Estimates for ideal, clean interfaces

Ba2ZrO4(001)/MgI2(0001) interface by surrogate r2SCAN+rVV10 → work of separation 0.23 J/m²
FeAl6(001)/Ta2C(0001) interface by surrogate r2SCAN+rVV10 → work of separation 4.23 J/m²
Nb3S4(10-10)/CsPbF3(110) interface by surrogate r2SCAN+rVV10 (remark: this method failed a lab check: work of separation) → work of separation 0.83 J/m²
FeSn(0001)/RbHgF3(110) interface by surrogate r2SCAN+rVV10 (remark: this method failed a lab check: work of separation) → work of separation 1.88 J/m²
Fe(110)/BaF2(110) (fluorite type) by surrogate r2SCAN+rVV10 (remark: this method failed a lab check: a work of adhesion's change between two substrates) → work of separation 0.51 J/m²
CuSe2(010)/Sr3SiO(100) interface by surrogate r2SCAN+rVV10 (remark: this method failed a lab check: work of separation) → work of separation 2.18 J/m²
Ibam Ti6Ge5(010) on Pbca PdS2(001) by surrogate r2SCAN+rVV10 (remark: this method failed a lab check: work of separation) → work of separation 2.12 J/m²
Pd(100)/LaSe(100) interface by surrogate r2SCAN+rVV10 → work of separation 3.01 J/m²
InGaP2(001) [zincblende (100)]/BaHfN2(001) interface by surrogate r2SCAN+rVV10 → work of separation 1.39 J/m²
CuAu3(110)/CuAlSe2(110) interface by surrogate r2SCAN+rVV10 (remark: this method failed a lab check: work of separation) → work of separation 1.39 J/m²
P63/mmc PtSn(10-10) on Fddd BaAu2P4(001) by surrogate r2SCAN+rVV10 (remark: this method failed a lab check: work of separation) → work of separation 1.42 J/m²
Cr(100)/Ag2F(10-10) interface by surrogate r2SCAN+rVV10 → work of separation 2.88 J/m²
Fd-3m LiZn(100) on P41212 Ti5Si4(001) by surrogate r2SCAN+rVV10 → work of separation 2.39 J/m²
SrMg(110)/Ba2MgWO6(110) interface by surrogate r2SCAN+rVV10 (remark: this method failed a lab check: work of separation) → work of separation 1.82 J/m²
ZrTe(10-10)/YScO3(100) interface by surrogate r2SCAN+rVV10 (remark: this method failed a lab check: work of separation) → work of separation 0.43 J/m²
Zr2Ni(110)/Ir(111) interface by surrogate r2SCAN+rVV10 → work of separation 5.76 J/m²
TiRu(100)/TaRu(110) interface by surrogate r2SCAN+rVV10 → work of separation 5.38 J/m²
La(111)/Y2SiO5(001) (X2 oxyorthosilicate type) by surrogate r2SCAN+rVV10 (remark: this method failed a lab check: a work of adhesion's change between two substrates) → work of separation 1.39 J/m²
tetragonal ZrO2(001)/ScNbO4(110) interface by surrogate r2SCAN+rVV10 → work of separation 1.44 J/m²
ZrGe2(010)/HoAs(100) interface by surrogate r2SCAN+rVV10 → work of separation 1.58 J/m²
RbSmO2(0001)/AlN(0001)A interface by surrogate r2SCAN+rVV10 → work of separation 0.65 J/m²
Pm-3m PrMg(100) on Fm-3m VN(100) by surrogate r2SCAN+rVV10 → work of separation 2.23 J/m²
P63/mmc V2AlC(0001) on P4/mmm FePt(100) by surrogate r2SCAN+rVV10 → work of separation 5.22 J/m²
Ti2InN(0001)/HfMo2(110) interface by surrogate r2SCAN+rVV10 → work of separation 4.4 J/m²